Approximate values: calculated results with some random noise added.

Here the pairing energy for neutral pair from neutral constituents (energy released on pairing) for a nearest-neighbor Ge_Y–Ca_Y pair in cubic yttrium oxide is given by approximate HSE06 as 3.5 eV.
The approximate HSE06 number for the pairing energy for neutral pair from neutral constituents (energy released on pairing) of a nearest-neighbor N_O–F_O pair in bixbyite indium oxide is about 1.1 eV.
The approximate HSE06 result for the pairing energy for neutral pair from neutral constituents (energy released on pairing) of a nearest-neighbor P_N–Ge_Ga pair in gallium nitride is about 0.22 eV.
Approximate HSE06 | a nearest-neighbor Si_Hf–La_Hf pair in monoclinic hafnium oxide | pairing energy for neutral pair from neutral constituents (energy released on pairing) | about 1.35 eV
Here the pairing energy for neutral pair from neutral constituents (energy released on pairing) for a nearest-neighbor Vac_Si–P_Si pair in beta-silicon nitride (remark: the host may rearrange around P_Si–v_Si(0); P_Si–v_Si can rearrange into a lower defect; v_Si can rearrange into a lower defect) is given by approximate HSE06 as 4.4 eV.
Within the approximate HSE06 approximation, the pairing energy for neutral pair from neutral constituents (energy released on pairing) for a nearest-neighbor Y_Al–Si_Al pair in aluminum nitride takes the value about -0.26 eV.
Going by approximate HSE06, the pairing energy for neutral pair from neutral constituents (energy released on pairing) for a nearest-neighbor Zn_Ga–Mg_Ga pair in gallium arsenide (remark: Mg_Ga–Zn_Ga(-1) may not be converged) should be -0.5 eV.
Q: What is the approximate HSE06 pairing energy for neutral pair from neutral constituents (energy released on pairing) for a nearest-neighbor Hᵢ–Mg_Ga pair in gallium arsenide? A: about 1.68 eV.
Question: For a nearest-neighbor Zn_Ga–Hf_In pair in IGZO (No. 10, modeled as an ordered alloy), what is the pairing energy for neutral pair from neutral constituents (energy released on pairing) in approximate HSE06? Answer: about 2.87 eV.
For Mg on Zn's site next to Sn on Zn's site in wurtzite ZnO (P63mc), we find the approximate HSE06 pairing energy for neutral pair from neutral constituents (energy released on pairing) to be 0.10 eV.
With approximate HSE06, the pairing energy for neutral pair from neutral constituents (energy released on pairing) for a nearest-neighbor Y_Hf–W_Hf pair in HZO (No. 7, modeled as an ordered alloy) is about 2.49 eV.
For S on O's site next to interstitial Li in β-Ga2O3 (C2/m), we find the approximate HSE06 pairing energy for neutral pair from neutral constituents (energy released on pairing) to be about -0.13 eV.
